Surrogate-model predictions

1. FeAl3Si2 (001)/IrGe4 (10-11): ML-predicted r2SCAN+rVV10 work of separation 2.64 J/m²
2. P4/mbm V3B2(110) on P63/mmc PdTe(10-10): ML-predicted r2SCAN+rVV10 work of separation 3.38 J/m²
3. SrHg (110)/dimolybdenum nitride (100): ML-predicted r2SCAN+rVV10 work of separation 1.85 J/m²
4. tantalum nitride (10-10) (P-6m2)/platinum manganese (001): ML-predicted r2SCAN+rVV10 work of separation 3.6 J/m²
5. Pm-3m ZrRu(110) on P4/mmm CoPt(101): ML-predicted r2SCAN+rVV10 work of separation 4.55 J/m²
6. platinum(II) sulfide (100)/gallium antimonide (110): ML-predicted r2SCAN+rVV10 work of separation 1.25 J/m²
7. erbium (0001)/Mo3B2 (110): ML-predicted r2SCAN+rVV10 work of separation 4.32 J/m²
8. P21/m HfTe3(001) on P213 PtAl(100): ML-predicted r2SCAN+rVV10 work of separation 0.91 J/m²